Estimated by a model fitted to DFT

## quartz (silicon dioxide) (space group P3₂21), complex formed by Sn incorporated on the Si sublattice and K incorporated on the Si sublattice
estimated HSE06 results
binding energy Eb ((K_{Si}-Sn_{Si})′′′ formed from K_{Si}′′′ + Sn_{Si}×, > 0 is attractive): 0.12 eV

## trigonal La₂O₃ (lanthana) (space group P3̄m1), Si interstitial migration, hexagonal, q=-2
ML-predicted r2SCAN results
migration barrier: 1.02 eV

## bixbyite In2O3 (space group Ia-3), Ca on In's site next to a vacancy of O
surrogate HSE06 results
binding energy Eb ((Ca_{In}-V_{O})• formed from Ca_{In}′ + V_{O}••, > 0 is attractive): 1.02 eV

## beta-silicon nitride, complex formed by Hf incorporated on the Si sublattice and Ga incorporated on the Si sublattice
ML-predicted HSE06 results
binding energy Eb ((Ga_{Si}-Hf_{Si})′′ formed from Ga_{Si}′ + Hf_{Si}′, > 0 is attractive): -0.56 eV